Ag2K2GeS4 (space group Fddd) by ML-DFT (r2SCAN) => B0 25.4 GPa
NaInS2(10-11) (R-3m)/TaVO5(100) (Pnma) interface by ML-r2SCAN+rVV10 (remark: this method failed a lab check) => separation work 0.42 J m-2